Neural-network predictions for materials that may not exist

ML-HSE06 hybrid DFT run on Bi₂CaSiO₆ (Pnma), O vacancy (remark: further charges may be stable) finished: transition level ε(0/+) measured from the VBM = 2.64 eV
ML-r2SCAN meta-GGA run on amorphous Co₀.₆₇W₀.₁₈Ta₀.₀₈Cr₀.₀₇ (remark: a learned potential made the glass) finished: ρ = 12.21 g/cm3